Machine-learning estimates, not calculations

## Fm-3m KCl(100) on Pnma SrCaSn(100)
surrogate r²SCAN+rVV10 results
work of separation: 0.37 J m-2

## Rb2Se(111) on GaP(110)
surrogate r²SCAN+rVV10 results
work of separation: 0.26 J m-2

## TaB2(10-11) on Na2PtO2(011)
surrogate r²SCAN+rVV10 results
remark: this method failed a lab check: work of separation
work of separation: 0.71 J m-2

## Co2FeAl(110) on CsICl2(01-12)
surrogate r²SCAN+rVV10 results
remark: this method failed a lab check: work of separation
work of separation: 1.66 J m-2

## Ni(111)/TaN(110) (rock salt type)
surrogate r²SCAN+rVV10 results
remark: this method has passed no lab check, and failed one on pairs that react
work of separation: 3.95 J m-2

## YGe(001) on Ta6S(100)
surrogate r²SCAN+rVV10 results
work of separation: 2.26 J m-2

## TaSi2(10-10) on LaLuO3(100)
surrogate r²SCAN+rVV10 results
remark: this method failed a lab check: work of separation
work of separation: 1.99 J m-2

## VRh3(100) on AlGaN2(100) [wurtzite (11-20)]
surrogate r²SCAN+rVV10 results
remark: this method failed a lab check: work of separation
work of separation: 3.96 J m-2

## Zr3Te(101) on hexagonal MoS2(0001)
surrogate r²SCAN+rVV10 results
remark: this method failed a lab check: work of separation
work of separation: 1.14 J m-2

## HgIn(10-14) on WC(10-11)
surrogate r²SCAN+rVV10 results
work of separation: 2.31 J m-2

## R-3m Bi2Se3(0001) on P63mc CdSe(10-10)
surrogate r²SCAN+rVV10 results
work of separation: 0.34 J m-2

## Cmcm Hf3AlN(021) on Fm-3m Ca(110)
surrogate r²SCAN+rVV10 results
work of separation: 1.87 J m-2

## Fd-3m LiZn(100) on P213 RhSi(100)
surrogate r²SCAN+rVV10 results
work of separation: 2.24 J m-2

## VTc(111) on Li3P(10-10)
surrogate r²SCAN+rVV10 results
remark: this method failed a lab check: work of separation
work of separation: 2.39 J m-2

## Zr5Si3(0001) on YbHg(111)
surrogate r²SCAN+rVV10 results
work of separation: 2.26 J m-2

## Fd-3m Bi2Ir2O7(110) on F-43m InAs(110)
surrogate r²SCAN+rVV10 results
remark: this method failed a lab check: work of separation
work of separation: 1.14 J m-2